# Neural-network predictions for real and hypothetical materials (not simulated directly)

[ML-r2SCAN+rVV10] Ag₂HNbTe₄ [P1̄, no. 2]: shear modulus = 10.3 GPa
[ML-r2SCAN meta-GGA] Y₄Se₃Cs [Pm3̄m, no. 221]: shear modulus = 27.4 GPa
[ML-r2SCAN+rVV10] CuInV4Te8 [F-43m]: shear modulus = 27.0 GPa
[ML-r2SCAN meta-GGA] LiLa4Tl3 [Im-3m]: shear modulus = 19.4 GPa
[ML-r2SCAN meta-GGA] Tl₂BaNp₃O₁₂ [Immm, no. 71]: shear modulus = 33.6 GPa
[ML-r2SCAN+rVV10] Sr₅Ti₄Ga₃ [I4₁/amd, no. 141]: shear modulus = 22.4 GPa
[ML-r2SCAN meta-GGA] Sc₅CSe₅ [C2/m, no. 12]: shear modulus = 57 GPa
[ML-r2SCAN+rVV10] CaCeIn₈Si₆ [Cm, no. 8]: shear modulus = 26.2 GPa
[ML-r2SCAN+rVV10] C₁₇H₁₀Br₂F₂N₆ [Cm, no. 8]: shear modulus = 5.0 GPa
[ML-r2SCAN meta-GGA] Ti₂InAsN [Cmmm, no. 65]: shear modulus = 46.6 GPa
[ML-r2SCAN+rVV10] YbMn2Sb2 [P-3m1]: shear modulus = 27.3 GPa
[ML-r2SCAN meta-GGA] Mo₃O₇F₂ [Amm2, no. 38]: shear modulus = 95 GPa